Q: What does ML-r2SCAN give for Nb4VS4 [I4/m]?
A: The bulk modulus is 124 GPa.

Task: estimate the ML-r2SCAN result for YPd₃Pt₂ [#65].
Answer: bulk modulus 173 GPa

Q: What does ML-r2SCAN+rVV10 give for SrHfSnS5 [P-1]?
A: The bulk modulus is 43.0 GPa.

Task: estimate the ML-r2SCAN result for CuGe₂O₃ [#12].
Answer: bulk modulus 40.5 GPa